README: all listed values are machine-learned estimates of what the stated method would give and should not be cited as calculations or measurements. Some random noise has been added.

Note on the NiAl(110)/CoSi(001) (FeSi structure) stack with 0.45 ML of Cl between the layers (remark: this method has passed no lab check, and failed one on pairs that react): relaxed separation work (lower of the values for leaving the impurity on the film or on the substrate) with ML-r2SCAN+rVV10 is 0.7 J/m².
We consider the Sn(100)/C54-type TiSi2(001) interface with a sheet density of 3.4e14 N atoms per cm² (remark: not checked against measurements), for which the ML-r2SCAN relaxed work of adhesion is 0.8 J/m².
For a system consisting of the interface between Os(0001) and B-ended ScB2(0001) (aluminium diboride structure) containing a sheet density of 1.2e15 N atoms per cm² (remark: this method has passed no lab check, and failed one on pairs that react), the ML-r2SCAN+rVV10 relaxed separation energy per unit area is 1.72 J/m2.
For Sn(100) deposited over 8.6e14 atoms/cm² of N on CoSi(110) (FeSi structure) (remark: this method has passed no lab check, and failed one on pairs that react), the relaxed interfacial work of separation at the ML-r2SCAN+rVV10 level of theory is about 1.8 J/m2.
The ML-r2SCAN value of the relaxed work of adhesion for Co(0001) on Ta3N5(011) (pseudobrookite structure) with 11.6 atoms/nm² of B trapped beneath the film (remark: not checked against measurements) is 2.8 J/m2.
The ML-r2SCAN+rVV10 prediction for the impurity-modified work of separation of Au(111) bonded to C40-type TaSi2(11-21) with Cl impurities at 6.1e14 cm⁻² in between (remark: this method has passed no lab check, and failed one on pairs that react) is 0.43 J/m².
Property: relaxed work of separation (cost per unit area of detaching the film, with the impurity on the more favourable face); system: In(101) on MoB2(10-14) (rhombohedral MoB2 structure) with Ti at a coverage of 1.10 ML where the two meet (remark: not checked against measurements); ML-r2SCAN value: about 2.8 J/m².
Within ML-r2SCAN, the work of adhesion (energy per area to part the interface into relaxed surfaces, leaving the impurity where the energy is lower) for a film of Nb(110) on Nb2O5(111) (B-type pentoxide structure) with N at a dose of 6.9e14 cm^-2 at the interface (remark: not checked against measurements) comes to about 0.8 J/m2.
[ML-r2SCAN] The work of separation (relaxed separated slabs minus the joined interface, per unit area, with the impurity on its preferred side) for LaAlO3(11-20) (rhombohedral perovskite structure) covered first with O impurities at 8.7e14 cm⁻² and then with TiN(001) (remark: not checked against measurements) is 1.25 J/m².
For the interface between Au(111) and TiO2-ended cubic perovskite-type SrTiO3(001) containing a sheet density of 1.2e15 Mg atoms per cm² (remark: not checked against measurements), the ML-r2SCAN relaxed work of separation (cost per unit area of detaching the film, with the impurity on the more favourable face) is about 0.8 J/m2.
The ML-r2SCAN data give the relaxed separation energy per unit area for the Ag(111)-on-fluorite-type CoSi2(111) interface carrying 5.9e14 atoms/cm² of Si (remark: not checked against measurements) as 1.64 J/m².
